Estimated by a model fitted to DFT

With ML-estimated r2SCAN+rVV10, we obtain for P212121 BeO2H2(011) on F-43m GaAs(111)B an interfacial work of separation of 0.35 J/m2. With ML-estimated r2SCAN+rVV10, we obtain for Im-3m K(110) on Imm2 Cu2SnTe3(101) an interfacial work of separation of 0.88 J/m2.